ML-r²SCAN with spin–orbit coupling gives cesium silver thallium chloride (Cs2AgTlCl6) in Fm-3m a hole-band spin splitting of 0.00 meV.

ML-r2SCAN predicts that copper gallium phosphide (Cu5GaP) in P4/mmm has a daylight transmission at 10 nm thickness of 38.4 %.

ML-r2SCAN gives intermetallic Sm3Pt2Fe2 in Cmcm a Debye-averaged speed of sound of 1.81 km/s.

ML-r2SCAN predicts that cesium palladium silicide (Cs3Pd2Si2) in Cmcm has an ε2^inter(1.5 eV) of 8.9.

ML-r2SCAN gives Li3Al2As2H5O12 in P21 a phonon free energy at 50 K of 129.7 meV per atom.

ML-r2SCAN gives yttrium aluminum germanide (Y2Al2Ge3) in C2/m a bare conduction-electron plasma energy Ep of 2.80 eV.

ML-r²SCAN with HSE06 band edges gives Tm on C's site in C2PdPbO6 in C2 (in the growth that favours it most) (remark: further charges may be stable) a formation energy E_f of the defect with charge 0 for a Fermi level at the top of the valence band of 3.08 eV.

ML-r2SCAN predicts that intermetallic Hf2PdAu3Ta2 in P-4m2 has a plasmonic figure of merit −ε′/ε″ at 633 nm of 0.01.